# Values estimated by a neural network for materials that may not exist (not simulated directly)

Task: estimate the ML-r²SCAN result for Na7CaCo8N16 in P63/mmc.
Answer: G-modulus 38.9 GPa

Q: What does ML-r²SCAN give for a CaNi2In(001) slab in Pmma?
A: The vacuum work function is 3.46 eV.